PtS2 (space group P-3m1), Mn_Pt
functional: ML-r²SCAN+rVV10 with HSE06 band edges
remark: further charges may be stable
transition level ε(0/-1) measured from the VBM: 0.8 eV

Nb2ThCaO8 (space group I-4), Y_Th
functional: ML-HSE06
remark: further charges may be stable
transition level ε(0/-1) measured from the VBM: 0.7 eV

Hf3Rb4Te8 (space group R-3m), Rb_Hf
functional: ML-HSE06
remark: further charges may be stable
transition level ε(0/-1) measured from the VBM: 0.1 eV

InAlP2 (space group R3m), Bi on P's site
functional: ML-HSE06
remark: further charges may be stable
transition level ε(0/-1) measured from the VBM: 1.9 eV

Zn3Te2Se (space group Cc), Co_Zn
functional: ML-HSE06
remark: further charges may be stable
transition level ε(0/-1) measured from the VBM: 1.7 eV

Sn7K16GeTe3Se21 (space group Cm), V_Sn
functional: ML-HSE06
remark: further charges may be stable
transition level ε(0/-1) measured from the VBM: 1.6 eV

AuAsS (space group Pca21), F_S
functional: ML-r²SCAN+rVV10 with HSE06 band edges
remark: further charges may be stable
transition level ε(0/-1) measured from the VBM: 0.5 eV

Ge4Te3S (space group P-1), Te vacancy
functional: ML-DD-RSH-CAM
remark: further charges may be stable
transition level ε(0/-1) measured from the VBM: 0.3 eV

Ge3N4 (space group P31c), Al_Ge
functional: ML-r²SCAN with HSE06 band edges
remark: further charges may be stable
transition level ε(0/-1) measured from the VBM: 1.0 eV

Au2O7S2 (space group Pba2), V_O
functional: ML-r²SCAN+rVV10 with HSE06 band edges
remark: further charges may be stable
transition level ε(0/-1) measured from the VBM: 2.3 eV

Mg2SiO4 (space group Cmc21), N on O's site
functional: ML-r²SCAN with HSE06 band edges
remark: further charges may be stable
transition level ε(0/-1) measured from the VBM: 2.4 eV

LiIn4AlS8 (space group F-43m), Al vacancy
functional: ML-r²SCAN+rVV10 with HSE06 band edges
remark: further charges may be stable
transition level ε(0/-1) measured from the VBM: 1.1 eV

AuLaBaTeSe2 (space group Cmcm), K_Ba
functional: ML-r²SCAN+rVV10 with HSE06 band edges
remark: further charges may be stable
transition level ε(0/-1) measured from the VBM: 0.0 eV

Ce2W2O9 (space group P-1), Nb on W's site
functional: ML-DD-RSH-CAM
remark: further charges may be stable
transition level ε(0/-1) measured from the VBM: 1.7 eV

BaGe(PO4)2 (space group C2/m), N on O's site
functional: ML-HSE06
remark: further charges may be stable
transition level ε(0/-1) measured from the VBM: 2.6 eV

ZrSe3 (space group P21/m), N on Se's site
functional: ML-r²SCAN+rVV10 with HSE06 band edges
remark: further charges may be stable
transition level ε(0/-1) measured from the VBM: 0.5 eV